A fitted model's guesses

crystal, space group, case, theory, VBM depth below vacuum [eV]
cubic Rb2LiGdH6(111), "Fm-3m, cubic", -, ML-DFT-r2SCAN, 4.2
monoclinic FeMo2Al3O12(111), "C2/c, monoclinic", -, ML-DFT-r2SCAN, 7.1
tetragonal TiO2 (titanium(IV) oxide), "P4_2/mnm, tetragonal", (110) slab, ML-DFT-r2SCAN, 7.7
tetragonal ZnGaAlSe4(102), "I-4, tetragonal", -, ML-r2SCAN+rVV10, 6.0